Estimates for ideal, clean interfaces

We ran surrogate r²SCAN+rVV10 on Pm-3m LaPd3(100) on Pm-3m Po(100) and found that its ideal work of separation (W_sep) is 1.88 J m-2.
We ran surrogate r²SCAN+rVV10 on the tetragonal W2B (211)/hexagonal Hf (0001) interface and found that its ideal work of separation (W_sep) is 5.45 J m-2.
When the cubic Au (111)/cubic SrMg (100) interface is calculated with surrogate r²SCAN+rVV10, the ideal work of separation (W_sep) is 2.65 J m-2.
We ran surrogate r²SCAN+rVV10 on Hf (0001) on a Ni2Si (101) substrate (remark: this method has passed no lab check, and failed one on pairs that react) and found that its separation work is 4.46 J m-2.
We ran surrogate r²SCAN+rVV10 on the hexagonal Cd (10-11)/cubic HfRu (111) interface and found that its ideal work of separation (W_sep) is 3.17 J m-2.
When P21/c Ca3WO6(10-1) on Pnnm InS(100) is calculated with surrogate r²SCAN+rVV10, the ideal work of separation (W_sep) is 0.6 J m-2.
When Fm-3m Rh(100) on R3c LiTaO3(11-20) is calculated with surrogate r²SCAN+rVV10 (remark: this method failed a lab check: work of separation), the ideal work of separation (W_sep) is 1.66 J m-2.
We ran surrogate r²SCAN+rVV10 on I-43d Th3Sb4(110) on I4/mmm Ca4As2O(001) and found that its ideal work of separation (W_sep) is 0.89 J m-2.
When the tetragonal CoPt (101)/tetragonal SnO2 (110) interface is calculated with surrogate r²SCAN+rVV10 (remark: this method failed a lab check: work of separation), the ideal work of separation (W_sep) is 1.09 J m-2.
When the rhombohedral Ti8C5 (01-12)/cubic LiGa (110) interface is calculated with surrogate r²SCAN+rVV10, the ideal work of separation (W_sep) is 1.77 J m-2.
We ran surrogate r²SCAN+rVV10 on the monoclinic CuAl (001)/cubic CoSi (100) interface and found that its ideal work of separation (W_sep) is 2.85 J m-2.
We ran surrogate r²SCAN+rVV10 on the cubic Nb3Al2C (100)/rhombohedral LiPb (10-11) interface and found that its ideal work of separation (W_sep) is 2.25 J m-2.
We ran surrogate r²SCAN+rVV10 on the cubic YH2 (110)/cubic NdHg (100) interface and found that its ideal work of separation (W_sep) is 1.91 J m-2.
When the cubic MgCu2 (111)/tetragonal WSi2 (101) interface is calculated with surrogate r²SCAN+rVV10, the ideal work of separation (W_sep) is 3.32 J m-2.
We ran surrogate r²SCAN+rVV10 on the orthorhombic CuTe (001)/hexagonal WC (10-10) interface and found that its ideal work of separation (W_sep) is 0.56 J m-2.
We ran surrogate r²SCAN+rVV10 on the hexagonal ZrB2 (0001)/hexagonal LaZn5 (0001) interface and found that its ideal work of separation (W_sep) is 4.03 J m-2.